{"compound": "orthorhombic PdMoAl2 intermetallic", "space_group": "#59", "system": "(101) face", "method": "ML-r²SCAN", "work function φ [eV]": 4.52}